Estimates for ideal, clean interfaces

At the ML-r2SCAN+rVV10 level, L12 HfIr₃(100) on an orthorhombic BiInO₃(100) substrate (remark: this method failed a lab check: work of separation) shows an interfacial work of separation of 2.68 J/m2.
At the ML-r2SCAN+rVV10 level, Ca(001)/MoSi₂(110) (molybdenum disilicide type) (remark: this method has passed no lab check, and failed one on pairs that react) shows an interfacial work of separation of 1.95 J/m2.
According to ML-r2SCAN+rVV10, Pm-3m TmMg(110) on R-3m RbLuSe2(0001) (remark: this method failed a lab check: work of separation) has an interfacial work of separation of 0.26 J/m2.
According to ML-r2SCAN+rVV10, D022 NbGa₃(101) on a hexagonal BN(0001) substrate (remark: this method failed a lab check: work of separation) has an interfacial work of separation of 0.33 J/m2.
According to ML-r2SCAN+rVV10, MAX-phase Ti₂AlN(0001) on a hexagonal Nb₅N₆(0001) substrate has an interfacial work of separation of 2.27 J/m2.
According to ML-r2SCAN+rVV10, P6/mmm YGa2(0001) on R-3c AlF3(0001) (remark: this method failed a lab check: work of separation) has an interfacial work of separation of 1.64 J/m2.
At the ML-r2SCAN+rVV10 level, hexagonal NbN(101̄1) on a cubic Fe(110) substrate shows an interfacial work of separation of 3.95 J/m2.
According to ML-r2SCAN+rVV10, tetragonal Ba₂Nb₅O₉(001) on a monoclinic Ga₂O₃(100) substrate (remark: this method failed a lab check: work of separation) has an interfacial work of separation of 1.65 J/m2.
At the ML-r2SCAN+rVV10 level, cubic MgAu(100) on a tetragonal Hf₂Si(211) substrate shows an interfacial work of separation of 2.84 J/m2.
At the ML-r2SCAN+rVV10 level, Pm-3n Mo3Ga(111) on P63mc InN(0001)B (remark: this method failed a lab check: work of separation) shows an interfacial work of separation of 4.24 J/m2.
At the ML-r2SCAN+rVV10 level, P4/mmm PdHg(101) on P63/mmc Hf3Al3C5(0001) shows an interfacial work of separation of 2.94 J/m2.
According to ML-r2SCAN+rVV10, orthorhombic Cu₃Sn(001) on a body-centered tetragonal In(101) substrate has an interfacial work of separation of 1.34 J/m2.
According to ML-r2SCAN+rVV10, Fe(110)/YSi(111) (CrB type) (remark: this method has passed no lab check, and failed one on pairs that react) has an interfacial work of separation of 3.13 J/m2.
According to ML-r2SCAN+rVV10, Fd-3m LaPt2(100) on Cmcm LaRh(010) has an interfacial work of separation of 2.02 J/m2.
At the ML-r2SCAN+rVV10 level, tetragonal PdHg(111) on a tetragonal TiAl(101) substrate shows an interfacial work of separation of 3.04 J/m2.
According to ML-r2SCAN+rVV10, fcc Cu(100) on an orthorhombic Ni₂Ge(001) substrate has an interfacial work of separation of 3.7 J/m2.
According to ML-r2SCAN+rVV10, hexagonal WN(0001) on a bcc W(110) substrate has an interfacial work of separation of 7.39 J/m2.
At the ML-r2SCAN+rVV10 level, monoclinic Ga₂O₃(100) on a rhombohedral KNdS₂(101̄4) substrate shows an interfacial work of separation of 0.52 J/m2.
According to ML-r2SCAN+rVV10, Pd(111)/Ni₂B(101) (CuAl2 type) (remark: this method has passed no lab check, and failed one on pairs that react) has an interfacial work of separation of 4.15 J/m2.
According to ML-r2SCAN+rVV10, cubic RuAl(110) on a rhombohedral Ni₃Se₂(011̄2) substrate has an interfacial work of separation of 2.46 J/m2.
At the ML-r2SCAN+rVV10 level, Fm-3m CoSi2(110) on I41/a SrZnF4(001) (remark: this method failed a lab check: work of separation) shows an interfacial work of separation of 0.53 J/m2.
According to ML-r2SCAN+rVV10, cubic LaRh₂(100) on a tetragonal Hf₅Te₄(110) substrate has an interfacial work of separation of 2.27 J/m2.
At the ML-r2SCAN+rVV10 level, tetragonal TiH₂(101) on a CsCl-type YbIn(111) substrate shows an interfacial work of separation of 1.73 J/m2.
According to ML-r2SCAN+rVV10, monoclinic Pt₆Si₅(001) on an orthorhombic AlGaN₂(010) [wurtzite (10-10)] substrate (remark: this method failed a lab check: work of separation) has an interfacial work of separation of 2.18 J/m2.
According to ML-r2SCAN+rVV10, cubic PbTe(111) on a rhombohedral NaHF₂(112̄0) substrate has an interfacial work of separation of 0.23 J/m2.
At the ML-r2SCAN+rVV10 level, I4/mmm Mn2Au(001) on P63/mcm Zr5Si3(10-10) shows an interfacial work of separation of 3.24 J/m2.
According to ML-r2SCAN+rVV10, δ-Ni₂Si(001) on an orthorhombic ZrGe₂(010) substrate has an interfacial work of separation of 3.53 J/m2.
According to ML-r2SCAN+rVV10, orthorhombic BaAg₂(011) on a hexagonal Sm(0001) substrate has an interfacial work of separation of 1.41 J/m2.
According to ML-r2SCAN+rVV10, cubic PbS(111) on a cubic RbH(100) substrate has an interfacial work of separation of 0.58 J/m2.
According to ML-r2SCAN+rVV10, TiAl(101) on PtSi(210) (MnP structure) (remark: this method has passed no lab check, and failed one on pairs that react) has an interfacial work of separation of 3.1 J/m2.
At the ML-r2SCAN+rVV10 level, hexagonal NbN(101̄0) on an AlB2-type YSi₂(112̄0) substrate shows an interfacial work of separation of 1.59 J/m2.
At the ML-r2SCAN+rVV10 level, fcc Al(110) on a cubic OsSi(100) substrate (remark: this method failed a lab check: work of separation) shows an interfacial work of separation of 3.47 J/m2.